Output of a DFT surrogate for known or invented materials (not simulated directly):

P-4m2 Ga2AsP(100) [zincblende (110)] on P2/c InNbO4(11-1) | ML-r2SCAN+rVV10 with HSE06 band edges | conduction band discontinuity ΔE$_c$ (positive if higher in the film) 0.06 eV